Approximate values: calculated results with some random noise added.

Approximate r2SCAN+rVV10 | a rhombohedral As(0001)/corundum-type Mg4Nb2O9(0001) stack (remark: this method failed a lab check: work of separation) | work of separation | 0.19 J/m2
Note that the approximate r2SCAN+rVV10 work of separation for a tetragonal Zn3P2(101)/rhombohedral Bi2Te3(0001) stack is about 0.03 J/m2.
When the Cr(110)/TaN(110) (rock salt structure) interface is treated with approximate r2SCAN+rVV10, the work of separation is 3.47 J/m2.
Approximate r2SCAN+rVV10 predicts the work of separation for P-3m1 NiTe2(0001) on Cmcm Pd3S(001) to be about 2.01 J/m2.
Q: What is the approximate r2SCAN+rVV10 work of separation for the W(110)/RuO2(110) (rutile type) interface (remark: this method failed its lab check)? A: 4.56 J/m2.
The approximate r2SCAN+rVV10 number for the work of separation of an orthorhombic Zr3AlN(021)/rock-salt NdN(100) stack (remark: this method failed a lab check: work of separation) is about 2.35 J/m2.
Applied to the Ag(111)/CaF2(110) (fluorite type) interface (remark: this method failed a lab check: a work of adhesion's change between two substrates), approximate r2SCAN+rVV10 gives the work of separation as 0.32 J/m2.
Within approximate r2SCAN+rVV10, the work of separation for a tetragonal Ni3P(100)/cubic TaN(100) stack comes to about 3.45 J/m2.
Modelling a hexagonal AuSn(0001)/orthorhombic RuP2(010) stack (remark: this method failed a lab check: work of separation) with approximate r2SCAN+rVV10, one finds that the work of separation is 1.2 J/m2.
We consider the W(110)/LaScO3(100) (orthorhombic perovskite type) interface (remark: this method failed a lab check: a work of adhesion's change between two substrates), for which the approximate r2SCAN+rVV10 work of separation is about 1.95 J/m2.
Next is P63/mmc Co(10-11) on I4/mmm Ca4Bi2O(001) (remark: this method failed a lab check: work of separation), where approximate r2SCAN+rVV10 puts the work of separation at about 2.16 J/m2.
With exchange and correlation described by approximate r2SCAN+rVV10, the work of separation for a cubic PbS(100)/wurtz-stannite Cu2CdSiSe4(010) stack is about 0.80 J/m2.
